Compound	Symmetry	Theory	Remark	Estimated band gap [eV]
Bi₂Cr₃CsS₇Te	Cm, No. 8	ML-HSE06+D3	-	1.58
Br₂CLaSc	P2₁/m, No. 11	ML-G0W0 with spin-orbit coupling	-	1.73
Eu₆Ir₃O₅S₁₀	Pm, No. 6	ML-HSE	-	0.00
Al₄FeO₇	Cmcm, No. 63	ML-HSE	-	3.25
AgHf₂O₈Te	Cmmm, No. 65	ML-HSE	-	1.96
zircon-type AsO₄Tm	-	ML-DD-r2SCANH with spin-orbit coupling	4f levels left out	7.75
O₃₂S₈Te₇Zr	P1, No. 1	ML-HSE	-	4.12
MgTeO3	P-31c	ML-HSE	-	4.39
AgSbS₂ (silver antimony disulfide)	P2₁/c, No. 14	ML-G0W0 with spin-orbit coupling	-	1.86
Ga₂MnS₃Te	P1, No. 1	ML-HSE	-	2.92
B₄Cr₅Mo₂Ni₂Pd₄	P2₁/c, No. 14	ML-HSE	-	0.00
B₂Ca₂GeNa₄S₅	P3̄m1, No. 164	ML-HSE	-	1.53
AlF₅Mg	C222₁, No. 20	an ML model of an optimally tuned hybrid	-	11.26
AcGaO3	Pm-3m	ML-HSEsol	-	4.82
GaMoO₆Sc	P4₂nm, No. 102	ML-DD-r2SCANH with spin-orbit coupling	-	3.08
Tc6OsC	P-3m1	ML-HSE	-	0.00